CuGeF₆ (P2₁/c), (021) facet | ML-r2SCAN | surface energy per unit area 0.43 J/m^2